Surrogate-model predictions (not calculations):

| Compound | Space group | Functional | Drude plasma frequency [eV] |
|---|---|---|---|
| AgAu8Ga6 | No. 148 | ML-r2SCAN | 5.28 |
| YCu3Ni8Au5 | Pmmm | ML-r2SCAN | 3.77 |
| InNi2Si4Y4 | No. 12 | ML-r2SCAN | 2.45 |
| Fe3IrY2 | No. 194 | ML-r2SCAN | 2.36 |
| NpPd2Si2 | No. 139 | ML-r2SCAN | 3.73 |
| RhSc2Sn7 | No. 115 | ML-r2SCAN | 3.92 |
| K2Au3Si4O8 | P6/mmm | ML-r2SCAN+U | 2.26 |
| PRh4Se7Tl8 | No. 191 | ML-r2SCAN | 1.80 |
| Ag2COSc6 | No. 225 | ML-r2SCAN | 2.26 |
| Ni8RhSb2 | No. 12 | ML-r2SCAN | 3.30 |
| Ti8W7 | No. 136 | ML-r2SCAN | 2.21 |
| Lu2TaS6 | P-31m | ML-r2SCAN | 2.03 |
| Ag2CeSi2 | No. 139 | ML-r2SCAN | 3.26 |
| TiFeIr2 | I-43m | ML-r2SCAN | 2.88 |
| Ir2La2Mg | No. 15 | ML-r2SCAN | 2.20 |
| Ca3Na5Pd | No. 189 | ML-r2SCAN | 4.04 |